Machine-learning estimates, not calculations

Compound  System  Functional  Remark  Result
baddeleyite-type HfO2  Hf self-interstitial paired with a vacant O site  surrogate HSE06  shallow levels aren't counted  ε(0/1+) − Ev 4.51 eV
4H-SiC  Se dopant on a C site paired with an Au dopant on a C site  ML-HSE06  -  Eb (neutral defects, energy released on pairing) 2.83 eV